a-SiO2/a-HfO2 interface with Lu–Tl oxide interlayer (cation ratio 50:50) by ML-DFT-r2SCAN (remark: a learned potential made the glass; this method failed a lab check; the HfO2 is largely crystalline) → change in threshold voltage -0.742 V
a-SiO2/a-HfO2 interface with In–Gd oxide interlayer (cation ratio 75:25) by ML-DFT-r2SCAN (remark: a learned potential made the glass; this method failed a lab check; the HfO2 is largely crystalline) → change in threshold voltage -0.222 V
a-SiO2/a-HfO2 interface with Lu–Mg oxide interlayer (cation ratio 75:25) by ML-DFT-r2SCAN (remark: a learned potential made the glass; this method failed a lab check; the HfO2 is largely crystalline) → change in threshold voltage -0.264 V
a-SiO2/a-HfO2 interface with Ge–Zr oxide interlayer (cation ratio 50:50) by ML-DFT-r2SCAN (remark: a learned potential made the glass; this method failed a lab check; the HfO2 is largely crystalline) → change in threshold voltage -0.083 V
amorphous SiO2/HfO2 with an oxide layer of 50% La and 50% Li by ML-DFT-r2SCAN (remark: a learned potential made the glass; this method failed a lab check; the HfO2 is largely crystalline) → change in threshold voltage -0.793 V
a-SiO2/a-HfO2 interface with Li–Ta oxide interlayer (cation ratio 75:25) by ML-DFT-r2SCAN (remark: a learned potential made the glass; this method failed a lab check; the HfO2 is largely crystalline) → change in threshold voltage -0.818 V
amorphous SiO2/HfO2 with an oxide layer of 75% Ta and 25% Tb by ML-DFT-r2SCAN (remark: a learned potential made the glass; this method failed a lab check; the HfO2 is largely crystalline) → change in threshold voltage -0.156 V
amorphous SiO2/HfO2 with an oxide layer of 50% Dy and 50% Ca by ML-DFT-r2SCAN (remark: a learned potential made the glass; this method failed a lab check; the HfO2 is largely crystalline) → change in threshold voltage -0.668 V
a-SiO2/a-HfO2 interface with Tl–Al oxide interlayer (cation ratio 75:25) by ML-DFT-r2SCAN (remark: a learned potential made the glass; this method failed a lab check; the HfO2 is largely crystalline) → change in threshold voltage -1.035 V
a-SiO2/a-HfO2 interface with Ho–Al oxide interlayer (cation ratio 75:25) by ML-DFT-r2SCAN (remark: a learned potential made the glass; this method failed a lab check; the HfO2 is largely crystalline) → change in threshold voltage -0.263 V
a-SiO2/a-HfO2 interface with Ge–Sr oxide interlayer (cation ratio 50:50) by ML-DFT-r2SCAN (remark: a learned potential made the glass; this method failed a lab check; the HfO2 is largely crystalline) → change in threshold voltage -0.633 V
amorphous SiO2/HfO2 with an oxide layer of 75% Ga and 25% Gd by ML-DFT-r2SCAN (remark: a learned potential made the glass; this method failed a lab check; the HfO2 is largely crystalline) → change in threshold voltage -0.056 V